Surrogate-model predictions

{"compound": "I-42d CuAlTe2(110) on P42/mnm GeO2(100)", "method": "ML-estimated r²SCAN+rVV10", "work of separation [J/m²]": 0.7}
{"compound": "film of hexagonal Mo₂GaC(0001) on tetragonal MnIr(110)", "method": "ML-estimated r²SCAN+rVV10", "work of separation [J/m²]": 5.3}
{"compound": "film of cubic Rb₂PtCl₆(100) on tetragonal K₂PdCl₄(001)", "method": "ML-estimated r²SCAN+rVV10", "work of separation [J/m²]": 0.6}
{"compound": "film of monoclinic Ta₆S(001) on hexagonal Nb₄AlC₃(0001)", "method": "ML-estimated r²SCAN+rVV10", "work of separation [J/m²]": 4.2}
{"compound": "film of rhombohedral NaErS₂(10-14) on orthorhombic CaZrO₃(001)", "method": "ML-estimated r²SCAN+rVV10", "work of separation [J/m²]": 0.9}
{"compound": "film of cubic HfO₂(111) on cubic MnO(100)", "method": "ML-estimated r²SCAN+rVV10", "work of separation [J/m²]": 1.3}
{"compound": "Sc-terminated ScB₂(11−21) covered by Sr(111)", "method": "ML-estimated r²SCAN+rVV10", "remark": "this method has passed no lab check, and failed one on pairs that react", "work of separation [J/m²]": 1.1}
{"compound": "film of WC-type MoP(10-10) on rhombohedral NaInSe₂(10-11)", "method": "ML-estimated r²SCAN+rVV10", "remark": "this method failed a lab check: work of separation", "work of separation [J/m²]": 0.5}
{"compound": "film of cubic VH₂(110) on orthorhombic YAlO₃(001)", "method": "ML-estimated r²SCAN+rVV10", "remark": "this method failed a lab check: work of separation", "work of separation [J/m²]": 1.8}
{"compound": "Y-terminated YB₂(11−21) covered by Sn(100)", "method": "ML-estimated r²SCAN+rVV10", "remark": "this method has passed no lab check, and failed one on pairs that react", "work of separation [J/m²]": 1.9}
{"compound": "film of WC-type MoP(10-10) on hexagonal Tc(0001)", "method": "ML-estimated r²SCAN+rVV10", "work of separation [J/m²]": 4.5}
{"compound": "C-terminated Ti₃AlC(001) covered by Mo(110)", "method": "ML-estimated r²SCAN+rVV10", "remark": "this method has passed no lab check, and failed one on pairs that react", "work of separation [J/m²]": 4.4}
{"compound": "film of CsCl-type NdZn(110) on rhombohedral Ba₂NF(01-12)", "method": "ML-estimated r²SCAN+rVV10", "remark": "this method failed a lab check: work of separation", "work of separation [J/m²]": 0.6}
{"compound": "P-3m1 ZrS2(0001) on F-43m HoNiSb(110)", "method": "ML-estimated r²SCAN+rVV10", "work of separation [J/m²]": 1.1}
{"compound": "film of orthorhombic Co₂Si(101) on orthorhombic NbB(010)", "method": "ML-estimated r²SCAN+rVV10", "work of separation [J/m²]": 5.3}
{"compound": "Pnma PrScO3(101) on F-43m GaP(100)", "method": "ML-estimated r²SCAN+rVV10", "work of separation [J/m²]": 1.7}
{"compound": "Fd-3m MgCu2(111) on Fddd TiSi2(010)", "method": "ML-estimated r²SCAN+rVV10", "work of separation [J/m²]": 3.3}
{"compound": "film of hexagonal TaSi₂(10-11) on rhombohedral RbYS₂(0001)", "method": "ML-estimated r²SCAN+rVV10", "remark": "this method failed a lab check: work of separation", "work of separation [J/m²]": 0.4}
{"compound": "film of AuCu3-type TmIn₃(110) on tetragonal VNi₃(112)", "method": "ML-estimated r²SCAN+rVV10", "work of separation [J/m²]": 3}
{"compound": "film of antifluorite Na₂O(111) on trigonal SnSe₂(0001)", "method": "ML-estimated r²SCAN+rVV10", "work of separation [J/m²]": 0.4}
{"compound": "film of bcc K(100) on cubic BeSe(100)", "method": "ML-estimated r²SCAN+rVV10", "remark": "this method failed a lab check: work of separation", "work of separation [J/m²]": 1}
{"compound": "film of delafossite PtCoO₂(0001) on orthorhombic Cu₂SnTe₃(010)", "method": "ML-estimated r²SCAN+rVV10", "work of separation [J/m²]": 3}
{"compound": "film of tetragonal NbP(001) on antiperovskite K₃AuO(110)", "method": "ML-estimated r²SCAN+rVV10", "remark": "this method failed a lab check: work of separation", "work of separation [J/m²]": 1.6}
{"compound": "film of bcc Na(110) on cubic ScSe(100)", "method": "ML-estimated r²SCAN+rVV10", "work of separation [J/m²]": 0.5}
{"compound": "film of cubic CoAl(110) on cubic MgTe₂(110)", "method": "ML-estimated r²SCAN+rVV10", "remark": "this method failed a lab check: work of separation", "work of separation [J/m²]": 1.7}
{"compound": "film of tetragonal TiSb₂(101) on monoclinic Pd₇Se₂(001)", "method": "ML-estimated r²SCAN+rVV10", "work of separation [J/m²]": 2.5}
{"compound": "film of α-BiTaO₄(010) on hexagonal ZnO(10-10)", "method": "ML-estimated r²SCAN+rVV10", "work of separation [J/m²]": 0.8}
{"compound": "film of cubic RbBr(100) on hexagonal InGaO₃(10-12)", "method": "ML-estimated r²SCAN+rVV10", "work of separation [J/m²]": 0.4}
{"compound": "film of rhombohedral AlF₃(10-14) on cubic Rb₂O(110)", "method": "ML-estimated r²SCAN+rVV10", "work of separation [J/m²]": 0.8}
{"compound": "film of hexagonal BeO(11-20) on γ-AgI(110)", "method": "ML-estimated r²SCAN+rVV10", "work of separation [J/m²]": 0.2}
{"compound": "La(111) on NbB(111) (CrB structure)", "method": "ML-estimated r²SCAN+rVV10", "remark": "this method has passed no lab check, and failed one on pairs that react", "work of separation [J/m²]": 3}
{"compound": "film of MAX-phase Ti₂AlN(0001) on CsCl-type PrCd(100)", "method": "ML-estimated r²SCAN+rVV10", "work of separation [J/m²]": 2.7}